Machine-learning estimates, not calculations

surrogate HSE06 hybrid DFT predicts that vanadium in an interstitial position neighboring H in an interstitial position in monoclinic HfO2 (remark: shallow levels aren't counted) has an E_CBM - E(+2/+3) of 2.8 eV.